Machine-learning estimates, not calculations

At the ML-estimated r2SCAN+rVV10 level, the hexagonal Ni3N (0001)/cubic GaAs (111)A interface (remark: this method failed a lab check: work of separation) shows a work of separation of 2.47 J m⁻².
According to ML-estimated r2SCAN+rVV10, the cubic LuMg (110)/CsCl-type HoHg (111) interface has a work of separation of 2.21 J m⁻².
According to ML-estimated r2SCAN+rVV10, the tetragonal CoPt (001)/orthorhombic Zr2Se (100) interface has a work of separation of 3.73 J m⁻².
According to ML-estimated r2SCAN+rVV10, the trigonal AgScSe2 (10-10)/4H-CdBr2 (0001) [4H polytype] interface has a work of separation of 0.2 J m⁻².